compound  space group  system  functional  formation energy [eV]
O₂₁Rh₄Ta₆  P-62c  neutral vacant O site, oxygen-rich environment  ML-DFT-r2SCAN  3.17
AsSc₃Se₆  P6₃/mcm  neutral vacant Se site, selenium-rich environment  ML-r2SCAN+rVV10  1.80
Ga₅NiY  C2/m  neutral vacant Ga site, gallium-rich environment  ML-DFT-r2SCAN  0.51
Ca₂Si  Pnma  neutral vacant Si site, silicon-rich environment  ML-DFT-r2SCAN  2.56
CNOs₄Tc₄  P-6m2  neutral vacant N site, nitrogen-rich environment  ML-DFT-r2SCAN  1.85
Ag₃As₆Ge₅  I-43m  neutral vacant Ag site, silver-rich environment  ML-DFT-r2SCAN  0.57
O₄SrY₂  Cmcm  neutral vacant Sr site, strontium-rich environment  ML-DFT-r2SCAN  8.92
Ti2C  Pbcn  neutral C vacancy, C-rich  ML-DFT-r2SCAN  2.89
CaGeO₆Se  P-31c  neutral vacant O site, oxygen-rich environment  ML-DFT-HSE06  2.53
Ga₈Sn₃Te₁₇  Pm  neutral vacant Sn site, tin-rich environment  ML-r2SCAN+rVV10  0.95
O₃Ra₂Sr  Pcca  neutral vacant O site, oxygen-rich environment  ML-r2SCAN+rVV10  5.96
AmCdCsTe₃  Cmcm  neutral vacant Cs site, cesium-rich environment  ML-r2SCAN+rVV10  3.55
PS₂Se₃Y₆  C2/m  neutral vacant S site, sulfur-rich environment  ML-r2SCAN+rVV10  4.96
LaO₆V₃  R3  neutral vacant O site, oxygen-rich environment  ML-DFT-r2SCAN  5.63
AgAc2NbO6  P21/c  neutral O vacancy, O-rich  ML-DFT-r2SCAN  4.49
Pd₇W  P-6m2  neutral vacant W site, tungsten-rich environment  ML-DFT-r2SCAN  0.91
HfPt2P2  P-3m1  neutral Pt vacancy, Pt-rich  ML-DFT-r2SCAN  0.64
Ce3CuSiS7  Pnc2  neutral S vacancy, S-rich  ML-DFT-r2SCAN  3.03
perovskite O₃ScY  -  neutral vacant Sc site, scandium-rich environment  ML-DFT-r2SCAN  14.06
Be₃Te₄Zn  P3m1  neutral vacant Te site, tellurium-rich environment  ML-r2SCAN+rVV10  3.00
Cu₄Ho₁₁In₉  Cmmm  neutral vacant Cu site, copper-rich environment  ML-DFT-r2SCAN  0.72
AlRh₂Zr₂  Immm  neutral vacant Rh site, rhodium-rich environment  ML-DFT-r2SCAN  2.74
Ba₃Bi₄O₉  P-1  neutral vacant Bi site, bismuth-rich environment  ML-DFT-r2SCAN  4.09
AlC₂TaTi₂  P6₃/mmc  neutral vacant C site, carbon-rich environment  ML-DFT-r2SCAN  3.05
Pt2GeSi  Pmc21  neutral Pt vacancy, Pt-rich  ML-DFT-PBEsol  1.61
NbSn₂Ti  P6₃/mmc  neutral vacant Nb site, niobium-rich environment  ML-DFT-r2SCAN  1.66
AcRhSi₃  P4/nmm  neutral vacant Ac site, actinium-rich environment  ML-DFT-r2SCAN  4.31
Ca3ZrN  Pnma  neutral N vacancy, N-rich  ML-DFT-r2SCAN  3.63
Ge₃MoN₃  P2₁/c  neutral vacant N site, nitrogen-rich environment  ML-DFT-r2SCAN  1.76
Ag₄Dy₃NdTe₈  R-3m  neutral vacant Te site, tellurium-rich environment  ML-r2SCAN+rVV10  2.76
Fe₂GaLa₂  Immm  neutral vacant La site, lanthanum-rich environment  ML-DFT-r2SCAN  1.84
GeMn₃Sc₂  Ama2  neutral vacant Sc site, scandium-rich environment  ML-DFT-r2SCAN  2.76